cubic Ag (110) on a cubic Li2S (111) substrate by ML-r2SCAN+rVV10 (remark: this method failed a lab check) → work of separation W_sep 0.63 J/m2
Pnma PtSi(100) on Cmc21 Ag5SbS4(110) by ML-r2SCAN+rVV10 (remark: this method failed a lab check) → work of separation W_sep 1.49 J/m2
cubic CoSi2 (110) on a rhombohedral Bi2Se3 (0001) substrate by ML-r2SCAN+rVV10 (remark: this method failed a lab check) → work of separation W_sep 0.71 J/m2
I41/amd Sn(100) on I4mm BaSrTi2O6(100) [perovskite (110)] by ML-r2SCAN+rVV10 (remark: this method failed a lab check) → work of separation W_sep 0.69 J/m2
hexagonal TaB2 (10-11) on a rhombohedral KBiS2 (10-14) substrate by ML-r2SCAN+rVV10 (remark: this method failed a lab check) → work of separation W_sep 0.97 J/m2
P4/nmm SmSF(001) on Pca21 PtGeSe(010) by ML-r2SCAN+rVV10 (remark: this method failed a lab check) → work of separation W_sep 0.75 J/m2
Pnma GeSe(100) on R-3m Bi2Te3(0001) by ML-r2SCAN+rVV10 (remark: this method failed a lab check) → work of separation W_sep 0.31 J/m2
hexagonal BN (0001) on a monoclinic ZrS3 (001) substrate by ML-r2SCAN+rVV10 (remark: this method failed a lab check) → work of separation W_sep 0.31 J/m2